Approximate values from a learned model for real and hypothetical materials (not simulated directly)

Within ML-r2SCAN+rVV10, Li2ZnTe2 (space group R-3m, rhombohedral) is found to have a K_0 of 28.4 GPa.
ScPtB (space group P63/mmc) was studied in ML-r²SCAN, where its K_0 equals 176 GPa.